{"compound": "GaInCu₂S₄", "space_group": "I4̄", "system": "Mg_In", "method": "ML-r2SCAN with HSE06 band edges", "remark": "further charges may be stable", "transition level ε(0/−) measured from the VBM [eV]": 0.08}
{"compound": "B7AlSb8", "space_group": "F-43m", "system": "Sb on B's site", "method": "ML-r2SCAN with HSE06 band edges", "remark": "further charges may be stable", "transition level ε(0/−) measured from the VBM [eV]": 1.21}
{"compound": "Mg4CdS5", "space_group": "I-4m2", "system": "Li on Mg's site", "method": "ML-r2SCAN with HSE06 band edges", "remark": "further charges may be stable", "transition level ε(0/−) measured from the VBM [eV]": 1.07}
{"compound": "ZnSe", "space_group": "P6₃mc", "system": "Cl_Se", "method": "ML-r2SCAN with HSE06 band edges", "remark": "further charges may be stable", "transition level ε(0/−) measured from the VBM [eV]": 2.55}
{"compound": "GaSe", "space_group": "R3m", "system": "N on Se's site", "method": "ML-r2SCAN+rVV10 with HSE06 band edges", "remark": "further charges may be stable", "transition level ε(0/−) measured from the VBM [eV]": 0.18}
{"compound": "Ga2AsP", "space_group": "R3m", "system": "P vacancy", "method": "ML-HSE06 hybrid DFT", "remark": "further charges may be stable", "transition level ε(0/−) measured from the VBM [eV]": 0.75}
{"compound": "ordered ZnTe₀.₅Se₀.₅", "space_group": "P4̄m2", "system": "Fe_Zn", "method": "ML-HSE06 hybrid DFT", "remark": "further charges may be stable", "transition level ε(0/−) measured from the VBM [eV]": 1.87}
{"compound": "NASICON-type NaHf₂As₃O₁₂", "system": "Si_As", "method": "ML-r2SCAN with HSE06 band edges", "remark": "further charges may be stable", "transition level ε(0/−) measured from the VBM [eV]": 1.68}
{"compound": "YAgS2", "space_group": "P21/c", "system": "S vacancy", "method": "ML-HSE06 hybrid DFT", "remark": "further charges may be stable", "transition level ε(0/−) measured from the VBM [eV]": 2.23}
{"compound": "GeAs₂Se₄", "space_group": "Cm", "system": "v_As", "method": "ML-r2SCAN+rVV10 with HSE06 band edges", "remark": "further charges may be stable", "transition level ε(0/−) measured from the VBM [eV]": 0.00}
{"compound": "Ga₂Se₃", "space_group": "Cc", "system": "Ir_Ga", "method": "ML-r2SCAN+rVV10 with HSE06 band edges", "remark": "further charges may be stable", "transition level ε(0/−) measured from the VBM [eV]": 1.09}
{"compound": "Ca₁₂AsPBr₆N₄", "space_group": "P1̄", "system": "S_Br", "method": "ML-r2SCAN with HSE06 band edges", "remark": "further charges may be stable", "transition level ε(0/−) measured from the VBM [eV]": 0.51}
{"compound": "FeGa₃La₃P₁₉", "space_group": "P1̄", "system": "P_Ga", "method": "ML-r2SCAN with HSE06 band edges", "remark": "further charges may be stable", "transition level ε(0/−) measured from the VBM [eV]": 1.07}
{"compound": "Na2SnS3", "space_group": "C2/m", "system": "Na on S's site", "method": "ML-r2SCAN with HSE06 band edges", "remark": "further charges may be stable", "transition level ε(0/−) measured from the VBM [eV]": 2.14}
{"compound": "ABW-type AlRbSiO₄", "system": "B_Si", "method": "ML-HSE06 hybrid DFT", "remark": "further charges may be stable", "transition level ε(0/−) measured from the VBM [eV]": 1.84}
{"compound": "BaS₂", "space_group": "C2/c", "system": "Hᵢ", "method": "ML-r2SCAN+rVV10 with HSE06 band edges", "remark": "further charges may be stable", "transition level ε(0/−) measured from the VBM [eV]": 1.51}
{"compound": "anti-bixbyite Be₃N₂", "system": "Nᵢ", "method": "ML-HSE06 hybrid DFT", "remark": "further charges may be stable", "transition level ε(0/−) measured from the VBM [eV]": 2.32}
{"compound": "Au₂CuPS₄", "space_group": "P1", "system": "v_Cu", "method": "ML-HSE06 hybrid DFT", "remark": "further charges may be stable", "transition level ε(0/−) measured from the VBM [eV]": 0.05}
{"compound": "InTaO4", "space_group": "P2/c", "system": "W on Ta's site", "method": "ML-HSE06 hybrid DFT", "remark": "further charges may be stable", "transition level ε(0/−) measured from the VBM [eV]": 4.57}
{"compound": "NaSeO₃F", "space_group": "P2₁/m", "system": "v_F", "method": "ML-HSE06 hybrid DFT", "remark": "further charges may be stable", "transition level ε(0/−) measured from the VBM [eV]": 3.38}
{"compound": "ordered WSe₁.₅S₀.₅", "space_group": "P3m1", "system": "Se_W", "method": "ML-HSE06 hybrid DFT", "remark": "further charges may be stable", "transition level ε(0/−) measured from the VBM [eV]": 0.88}
{"compound": "V₄Ca₃BaO₁₇", "space_group": "Fdd2", "system": "Ge_Ca", "method": "ML-r2SCAN with HSE06 band edges", "remark": "further charges may be stable", "transition level ε(0/−) measured from the VBM [eV]": 3.68}
{"compound": "AlLi₃F₆", "space_group": "Pna2₁", "system": "Mg_Al", "method": "ML-DD-RSH-CAM", "remark": "further charges may be stable", "transition level ε(0/−) measured from the VBM [eV]": 4.38}
{"compound": "C8H12Br2O4", "space_group": "P21/c", "system": "H vacancy", "method": "ML-r2SCAN+rVV10 with HSE06 band edges", "remark": "further charges may be stable", "transition level ε(0/−) measured from the VBM [eV]": 2.94}